# Approximate values from a learned model for possibly hypothetical materials

Calculations on tetragonal Rb2KReO4 (I-4, tetragonal) with ML-DFT-r2SCAN yield a cell volume per atom of 20.6 A^3/atom.
Calculations on monoclinic Hf2NbSe6 (C2/m, monoclinic) with ML-r2SCAN+rVV10 yield a cell volume per atom of 24.7 A^3/atom.
With ML-r2SCAN+U, we obtain for tetragonal NdVWO6 (P42nm, tetragonal) a cell volume per atom of 12.5 A^3/atom.
With ML-r2SCAN+rVV10, we obtain for CsTl2OF (P21/m) a cell volume per atom of 26.1 A^3/atom.